Estimates, from a fitted model

# ML-estimated volume per atom [Å³]; ML-estimated bulk modulus B [GPa]; ML-estimated enthalpy of formation [eV atom⁻¹]; ML-estimated total thermal conductivity [W/(m K)]
Ba2CoSeS6 is 25, 39.9, -1.24, 1.06
Te17H13SO5F3 is 19.1, 19.6, -0.45, 0.73
Mg2PB2Ir5 is 12.5, 248, -0.55, 32.6
HfNiN2 is 10.3, 208, -1.07, 11.7
CsYbBa3 (Pm-3m) is 63, 8.5, -0.08, 1.64
H12MoSe2C5OCl3 is 12.7, 11.4, -0.26, 1.70
Ca2ZnBiO6 is 12.6, 137, -2.16, 2.41
Ba3AlO4Br is 19.7, 68, -3.13, 1.34
KH5SO4 is 11.3, 19.5, -1.22, 0.97
CdLa2Te4 is 34, 42.4, -1.40, 0.94
NH4B(TiN)4 (I41/a, tetragonal) is 8.5, 142, -1.07, 9.4
BrSe2FCl2O4 is 20, 12.6, -0.65, 0.94
NaTcO4·3H2O is 10.4, 22.9, -1.23, 1.53
Tb4S3N2 is 21, 78, -2.20, 3.13
Nd0.2Er0.8H2C7O9 is 12.3, 28.6, -1.25, 2.88
Cs0.8Rb0.2I (Pm-3m, cubic) is 47, 12.6, -1.80, 0.78
Cs2Ba3(V2O7)2 is 18.5, 34.7, -2.77, 1.33
H3O5Se (P-1, triclinic) is 10.8, 19.8, -0.83, 1.98
LaMn0.8Rh0.2O3 is 12.2, 138, -2.86, 2.56
CaMo0.69W0.31O4 is 13.0, 82, -2.70, 3.04
Ca8B5N10F is 13.8, 92, -1.50, 4.67
CuS7PClN7 is 19.6, 12.9, 0.29, 2.16
Gd3EuO6 is 15.4, 136, -3.72, 3.51
C4SBr4O2 is 22, 8.2, -0.20, 1.37